Q: What does ML-r²SCAN+rVV10 give for the (010) face of As15Te2S16Br15 in P1, no. 1?
A: The specific surface energy is 0.2 J/m^2.

Task: estimate the ML-r²SCAN+rVV10 result for the (01-1) face of C9H9N3O4 in P-1, no. 2.
Answer: specific surface energy 0.1 J/m^2

Q: What does ML-r2SCAN give for the (01-1) face of MoTi5 in P-1, no. 2?
A: The specific surface energy is 2.1 J/m^2.

Task: estimate the ML-r²SCAN+U result for the (10-10) face of Mo3BiAlO8 in P63mc, no. 186.
Answer: specific surface energy 1.4 J/m^2